Values estimated by a neural network for real and hypothetical materials (not simulated directly)

Formula & Symmetry & Theory & gap to the next-higher conduction band in the same spin channel [eV] \\
\hline
Si$_{14}$NiH$_{20}$S$_{2}$N$_{2}$O$_{8}$ & I4$_{1}$/acd, no. 142 & ML-r2SCAN+rVV10 & 0.01 \\
NpCoCa$_{2}$O$_{6}$ & P2$_{1}$/c, no. 14 & ML-r2SCAN+U & 0.00 \\
LiCuSe$_{2}$O$_{8}$ & R-3, no. 148 & ML-r2SCAN & 0.04 \\
Ni$_{3}$TiHf$_{2}$As$_{6}$O$_{24}$ & R3, no. 146 & ML-r2SCAN+U & 0.02 \\
Bi$_{2}$V$_{2}$PaSbO$_{12}$ & P4$_{2}$nm, no. 102 & ML-r2SCAN+U & 0.01 \\
Gd3CoO6 & Cmc21 & ML-r2SCAN+U & 0.01 \\
MoTaCa$_{2}$O$_{6}$ & P2$_{1}$/m, no. 11 & ML-r2SCAN+U & 0.08 \\
MnSnH$_{9}$C$_{2}$O$_{8}$ & P-1, no. 2 & ML-r2SCAN+U+rVV10 & 0.44 \\
CrNiO$_{3}$ & P-1, no. 2 & ML-r2SCAN+U & 0.13 \\
Sn$_{2}$RhCoTa$_{2}$ & Pm, no. 6 & ML-r2SCAN & 0.05 \\
MnV(As2O7)2 & P1 & ML-r2SCAN+U & 0.26 \\
MnBa$_{5}$P$_{4}$ & Cm, no. 8 & ML-r2SCAN & 0.19 \\
Pu$_{2}$NI$_{3}$ & C2/m, no. 12 & ML-r2SCAN+rVV10 & 0.02 \\
UCe$_{2}$K$_{3}$Se$_{6}$ & C2/m, no. 12 & ML-r2SCAN+rVV10 & 0.05 \\
rhenium tetrachloride & P-1, no. 2 & ML-r2SCAN+U+rVV10 & 0.02 \\
MnAc$_{2}$BaS$_{5}$ & I4/mcm, no. 140 & ML-r2SCAN & 0.34 \\